Estimated by a model fitted to DFT

Crystal, Method, Remark, W_sep [J m⁻²]
Pm-3m AuZn(110) on Fmmm Rb2P3(001), ML-r2SCAN+rVV10, this method failed a lab check: work of separation, 0.54
Fd-3m YIr2(111) on Pnma InSbS3(001), ML-r2SCAN+rVV10, this method failed a lab check: work of separation, 2.46
cobalt chromite (111) on top of sodium bismuthate (0001), ML-r2SCAN+rVV10, -, 0.36
calcium molybdate (101) on top of AlGaN₂(110) [wurtzite (10-10)], ML-r2SCAN+rVV10, -, 1.27
cubic tantalum nitride (100) on top of potassium oxide (110), ML-r2SCAN+rVV10, this method failed a lab check: work of separation, 1.48
V₈N(110) on top of titanium digermanide (111), ML-r2SCAN+rVV10, -, 3.89
tantalum carbide (100) on top of TaRuSb(110), ML-r2SCAN+rVV10, this method failed a lab check: work of separation, 2.23
R-3m NaLuS2(10-14) on R-3c GaF3(01-12), ML-r2SCAN+rVV10, -, 0.53
tantalum carbide (100) on top of magnesium diboride (101̄1), ML-r2SCAN+rVV10, -, 2.06
ThNi₂(101̄0) on top of potassium fluoride (100), ML-r2SCAN+rVV10, this method failed a lab check: work of separation, 0.44
AgMg(110)/titanium dioxide (001) (brookite type) interface, ML-r2SCAN+rVV10, this method failed a lab check: a work of adhesion's change between two substrates, 1.15
Pm-3m VRh3(100) on I-42d CuGaSe2(110), ML-r2SCAN+rVV10, this method failed a lab check: work of separation, 2.54
cobalt distannide (100) on top of germanium(110), ML-r2SCAN+rVV10, this method failed a lab check: work of separation, 1.41
Fm-3m CaS(100) on P-3m1 SrZn2P2(10-11), ML-r2SCAN+rVV10, -, 0.83
Nb₃Si₂(110) on top of platinum disulfide (0001), ML-r2SCAN+rVV10, this method failed a lab check: work of separation, 2.45
R-3m BaGeF6(10-10) on Fm-3m Rb2TeCl6(100), ML-r2SCAN+rVV10, -, 0.44
LaMg₃(111) on top of ZrW₂(111), ML-r2SCAN+rVV10, -, 3.81
Pnma FeB(210) on F-43m CdS(100), ML-r2SCAN+rVV10, this method failed a lab check: work of separation, 1.47
palladium monosilicide (011) on top of manganese sulfide (100), ML-r2SCAN+rVV10, this method failed a lab check: work of separation, 1.04
P63/mcm Ti5Si3(0001) on Im-3m K(100), ML-r2SCAN+rVV10, -, 0.94
P63/mmc NiAs(10-10) on Pbcn MgNb2O6(010), ML-r2SCAN+rVV10, this method failed a lab check: work of separation, 0.47
La(111) on TiC(001) (rock salt structure), ML-r2SCAN+rVV10, "this method has passed no lab check, and failed one on pairs that react", 2.32
Pd₂B(110) on top of thallium(I) oxide (0001), ML-r2SCAN+rVV10, this method failed a lab check: work of separation, 1.21
Cr₃C(001) on top of copper gallium sulfide (103), ML-r2SCAN+rVV10, this method failed a lab check: work of separation, 3.38